Machine-learning estimates, not calculations

P21/c Pt5Se4(001) on P-4m2 InGaSb2(112) [zincblende (110)] was studied in ML-estimated r2SCAN+rVV10 (remark: this method failed a lab check: work of separation), where its work of separation per unit area equals 0.96 J m⁻².
PtS(110) with a CaCrO4(110) overlayer was studied in ML-estimated r2SCAN+rVV10, where its work of separation per unit area equals 0.6 J m⁻².
Within ML-estimated r2SCAN+rVV10, AgLaOS(102) with a Nb3Sn(100) overlayer (remark: this method failed a lab check: work of separation) is found to have a work of separation per unit area of 2.08 J m⁻².
Within ML-estimated r2SCAN+rVV10, Hf5Ge3(10-10) with a TaN(10-11) [P-62m] overlayer is found to have a work of separation per unit area of 3.76 J m⁻².
CoAl(100) with a SrGa4(101) overlayer was studied in ML-estimated r2SCAN+rVV10, where its work of separation per unit area equals 4.37 J m⁻².
Within ML-estimated r2SCAN+rVV10, Ca4P2O(101) with a Hf2Ge(112) overlayer (remark: this method failed a lab check: work of separation) is found to have a work of separation per unit area of 1.47 J m⁻².
CoSi2(110) with a CuAu3(100) overlayer was studied in ML-estimated r2SCAN+rVV10, where its work of separation per unit area equals 2.98 J m⁻².
R-3 CaSnO3(0001) on Fddd RuGa2(001) was studied in ML-estimated r2SCAN+rVV10, where its work of separation per unit area equals 0.73 J m⁻².
Pm-3n V3Ge(100) on Pnma GeSe(100) was studied in ML-estimated r2SCAN+rVV10 (remark: this method failed a lab check: work of separation), where its work of separation per unit area equals 2.08 J m⁻².
Within ML-estimated r2SCAN+rVV10, ZnO(10-10) with an As(0001) overlayer (remark: this method failed a lab check: work of separation) is found to have a work of separation per unit area of 0.61 J m⁻².
Within ML-estimated r2SCAN+rVV10, P-3m1 ZrSe2(0001) on Pnnm CaCl2(110) is found to have a work of separation per unit area of 0.14 J m⁻².
P63/mmc BaAgSb(0001) on F-43m AlAs(111)A was studied in ML-estimated r2SCAN+rVV10, where its work of separation per unit area equals 0.6 J m⁻².
P63/mmc NbSe2(0001) on P-3m1 CaMg2Sb2(0001) was studied in ML-estimated r2SCAN+rVV10 (remark: this method failed a lab check: work of separation), where its work of separation per unit area equals 0.71 J m⁻².
Within ML-estimated r2SCAN+rVV10, CdZnTe2(001) [zincblende (100)] with a cubic TaN(100) overlayer (remark: this method failed a lab check: work of separation) is found to have a work of separation per unit area of 1.14 J m⁻².
R-3m Sb(01-15) on R-3m SrSn2As2(0001) was studied in ML-estimated r2SCAN+rVV10, where its work of separation per unit area equals 0.39 J m⁻².
Pbcn V2C(110) on Fm-3m Co(100) was studied in ML-estimated r2SCAN+rVV10, where its work of separation per unit area equals 4.89 J m⁻².
Within ML-estimated r2SCAN+rVV10, Li(110) on Al-ended AlB2(0001) (aluminium diboride structure) (remark: this method has passed no lab check, and failed one on pairs that react) is found to have an interface separation energy of 1.55 J m⁻².
ZrGe(010) with a NbSe2(0001) overlayer was studied in ML-estimated r2SCAN+rVV10, where its work of separation per unit area equals 1.48 J m⁻².
Within ML-estimated r2SCAN+rVV10, Fm-3m Rb2TeCl6(100) on I-42m NiSi3P4(100) is found to have a work of separation per unit area of 0.35 J m⁻².
Within ML-estimated r2SCAN+rVV10, UO3(100) with a BiSe2(100) overlayer is found to have a work of separation per unit area of 0.61 J m⁻².
Within ML-estimated r2SCAN+rVV10, cubic CuI(100) with a CaH2(001) overlayer is found to have a work of separation per unit area of 0.87 J m⁻².
Within ML-estimated r2SCAN+rVV10, Ca(100) with an YB12(110) overlayer is found to have a work of separation per unit area of 2.6 J m⁻².
Within ML-estimated r2SCAN+rVV10, LaRh(010) with a TaSi2(0001) overlayer is found to have a work of separation per unit area of 2.67 J m⁻².
RbO(001) with a TiN(100) overlayer was studied in ML-estimated r2SCAN+rVV10 (remark: this method failed a lab check: work of separation), where its work of separation per unit area equals 0.29 J m⁻².